Values estimated by a neural network for possibly hypothetical materials (not calculations):

According to ML-r2SCAN+rVV10, Pb₂BaS₃(001) surface in Immm has a VBM depth below vacuum of 4.51 eV.
At the ML-r2SCAN level, LuMnPb2 in Pbam shows an estimated VBM–CBM gap of 0.00 eV.
At the ML-r2SCAN level, AlCuSiSe₄ in R3̄m shows an isotopically pure average lattice thermal conductivity at 300 K (r2SCAN, BTE) of 5.6 W/(m·K).
According to ML-r2SCAN+rVV10 with HSE06 band edges, the Rb₂S₅ (001)/P (010) interface has a VBM of Rb₂S₅ relative to P of -0.92 eV.
According to ML-r2SCAN+rVV10, ScBi₂Se₄Cl in C2/m has a valence-band hole effective mass of 0.62 m_0.
According to ML-r2SCAN, AlGa₂Mg₈ in Immm has a bulk elastic modulus of 47.1 GPa.
At the ML-r2SCAN+rVV10 level, ZnMnSe₂(100) surface in Pna2₁ (from the bulk band edges) shows a VBM depth below vacuum of 6.04 eV.
According to ML-HSE06, Rb2NiRh3F12 in P-31m has an estimated VBM–CBM gap of 0.06 eV.
According to ML-r2SCAN with HSE06 band edges, Al_Mg in TiMg₆O₈ in Fm3̄m (growth conditions giving the lowest defect formation energy) (remark: further charges may be stable) has a defect formation enthalpy with the Fermi energy at midgap of -0.72 eV.
At the ML-r2SCAN+rVV10 with HSE06 band edges level, the BaO (100)/Sr₂Ge (100) interface shows a VBM of BaO relative to Sr₂Ge of -2.93 eV.
According to ML-r2SCAN+rVV10, Fm-3m Al(100) on P63mc BeO(11-20), fit 3 (remark: this method failed a lab check) has a W_sep of 0.39 J m⁻².
According to ML-HSE06, Be₃PON₃ in Cmc2₁ has a high-frequency dielectric constant ε∞ of 3.83.
According to ML-r2SCAN+rVV10, barium squarate (BaC₄O₄) in I4/mcm has a bulk elastic modulus of 59 GPa.
At the ML-r2SCAN+rVV10 level, Ca₆CN in C2/m shows an estimated VBM–CBM gap of 0.00 eV.
According to ML-r2SCAN, In₂Gd₃La₂SrN₂(211) surface in P4/mmm has an E_surf of 0.98 J m⁻².
At the ML-r2SCAN level, Al₄Cu₂Nb in I4/mmm shows a bulk elastic modulus of 137 GPa.
According to ML-BEEF-vdW, on RPBE's structures, Pd₂CuTe₄(100) surface in C2/m has an adsorption energy ΔE_H calculated with the BEEF-vdW functional of 0.44 eV.
At the ML-r2SCAN with HSE06 band edges level, the TiP–AlN (0001̄) interface (remark: this method failed a lab check) shows a Schottky barrier Φn of 1.93 eV.
According to ML-r2SCAN+rVV10, Y2Sc4Te9 in P-3c1 has an estimated VBM–CBM gap of 0.95 eV.
According to ML-HSEsol, In₃AgPd₂Ti₃Ni₂ in Imm2 has an estimated VBM–CBM gap of 0.05 eV.
According to ML-r2SCAN, BaCa₃HfGe₃Ru₆N₅ in Cm has a plasma energy of 3.03 eV.
At the ML-r2SCAN level, amorphous Zn85In11Sb4 oxide (remark: a learned potential made the glass) shows a static dielectric constant of 13.1.
At the ML-r2SCAN+rVV10 with HSE06 band edges level, the AlSb (110)/Ge (110) interface, lattice match 2 shows a VBM of AlSb relative to Ge of -0.73 eV.
According to ML-r2SCAN+rVV10 with HSE06 band edges, Eu on Sn's site in SnS2 in P63mc (remark: further charges may be stable) has a trap level Et − Ev (0/+) of 0.41 eV.